compound	theory	remark	hole barrier from MgS0.625Te0.375 into Hg0.4375Mg0.5625Se [eV]
MgSTe (Te content 37.5%)/HgMgSe (Hg content 43.75%) heterojunction grown on InP(001)	ML-HSE06 + SOC	this method failed a lab check	0.19